Neural-network predictions for real and hypothetical materials

| formula | space group | functional | remark | result |
|---|---|---|---|---|
| Be12SiB6 | Cm | ML-r2SCAN | - | estimated energy gap 0.00 eV |
| Ga5Si | Cmce | ML-r2SCAN | - | bulk modulus K 63 GPa |
| amorphous Si26S74 | - | ML-r2SCAN+D3 | a learned potential made the glass | estimated electronic band gap ignoring tail states 3.03 eV |
| ordered Cd0.5Zn0.5S (112) surface | P-4m2 | ML-r2SCAN+rVV10 | - | ionization energy 6.27 eV |
| Cd4Ca8Se3O9 | P21/c | ML-r2SCAN | - | estimated energy gap 1.89 eV |
| interface between CoSi2 and 6H-SiC(000-1) | - | ML-r2SCAN with HSE06 band edges | this method failed a lab check | ΦBn 1.12 eV |
| crystalline IrZn deposited on a-ZrO2, with 2 interfacial O atoms per nm² | - | ML-r2SCAN | a learned potential made the glass; this method failed a lab check | EWF 4.80 eV |
| GaTe monolayer supported on Y(0001) | - | ML-r2SCAN+rVV10 | - | unrelaxed work of adhesion 3.02 J/m² |
| C6H5K2ClO5S | P21/c | ML-r2SCAN+rVV10 | - | hole effective mass 11.0 m_0 |
| amorphous Hf0.93Al0.04P0.03O1.995 | - | ML-r2SCAN+rVV10 | a learned potential made the glass | density 9.08 g/cc |
| monolayer GeSe on CoSi2(111) | - | ML-r2SCAN+rVV10 | - | unrelaxed work of adhesion 1.22 J/m² |
| V2O5(001)/Bi(0001) interface | - | ML-r2SCAN+rVV10 | this method failed a lab check | work of interfacial separation per unit area 0.49 J/m² |
| interface between YB2 and CdSe(000-1) | - | ML-r2SCAN with HSE06 band edges | this method failed a lab check | ΦBn -0.07 eV |
| MnTiO3(01-12) grown on Ge2As2Te5(0001) | - | ML-r2SCAN+rVV10 with HSE06 band edges | - | valence band offset (MnTiO3 relative to Ge2As2Te5) -1.07 eV |
| Pd5P2 | P2/m | ML-r2SCAN | - | intraband plasma frequency 3.31 eV |
| skutterudite RhAs3 | - | ML-r2SCAN | - | estimated energy gap 0.00 eV |